Estimated by a model fitted to DFT

When MgAl2O4 (110) (Fd-3m) with a KMgH3 (110) (Pm-3m) overlayer is calculated with ML-estimated r²SCAN+rVV10, the work of separation is 1.91 J/m2.
We ran ML-estimated r²SCAN+rVV10 on Pnma TiB(001) on Fm-3m Au(111) and found that its work of separation is 3.41 J/m2.
We ran ML-estimated r²SCAN+rVV10 on Cmcm YSi(111) on I4/mmm NbPd3(001) and found that its work of separation is 3.32 J/m2.
When ZnGeAs2 (100) (I-42d) with a La3TaO7 (001) (Cmcm) overlayer is calculated with ML-estimated r²SCAN+rVV10, the work of separation is 1.21 J/m2.
When Sn (110) (I4_1/amd) with a ZrGe2 (021) (Cmcm) overlayer is calculated with ML-estimated r²SCAN+rVV10, the work of separation is 1.37 J/m2.
We ran ML-estimated r²SCAN+rVV10 on CoGe2 (110) (Cmce) with a Dy (0001) (P6_3/mmc) overlayer and found that its work of separation is 3.48 J/m2.
When Mo (110) (Im-3m) with a TbAs (100) (Fm-3m) overlayer is calculated with ML-estimated r²SCAN+rVV10, the work of separation is 2.6 J/m2.
When NiSi2 (110) (Fm-3m) with a La (0001) (P6_3/mmc) overlayer is calculated with ML-estimated r²SCAN+rVV10, the work of separation is 2.74 J/m2.
When PtO2 (010) (Pnnm) with a TaB (001) (Cmcm) overlayer is calculated with ML-estimated r²SCAN+rVV10 (remark: this method failed a lab check: work of separation), the work of separation is 5.67 J/m2.
When GaP (110) (F-43m) with a Cu3NbSe4 (100) (P-43m) overlayer is calculated with ML-estimated r²SCAN+rVV10, the work of separation is 0.62 J/m2.
When ZrSi (111) (Cmcm) with a Pd2Si (10-10) (P-62m) overlayer is calculated with ML-estimated r²SCAN+rVV10, the work of separation is 2.99 J/m2.
We ran ML-estimated r²SCAN+rVV10 on CaHBr (001) (P4/nmm) with a HfC (100) (Fm-3m) overlayer (remark: this method failed a lab check: work of separation) and found that its work of separation is 0.27 J/m2.
When NdSF (001) (P4/nmm) with a MgIn2S4 (100) (Fd-3m) overlayer is calculated with ML-estimated r²SCAN+rVV10, the work of separation is 0.59 J/m2.
We ran ML-estimated r²SCAN+rVV10 on Ba2BiSbO6 (10-11) (R-3) with a Ti (0001) (P6_3/mmc) overlayer (remark: this method failed a lab check: work of separation) and found that its work of separation is 3.13 J/m2.
When Ag (111) (Fm-3m) with a Ta5Ge3 (110) (I4/mcm) overlayer is calculated with ML-estimated r²SCAN+rVV10, the work of separation is 2.68 J/m2.
We ran ML-estimated r²SCAN+rVV10 on NbRh3 (110) (Pm-3m) with a SrSn (111) (Cmcm) overlayer and found that its work of separation is 2.97 J/m2.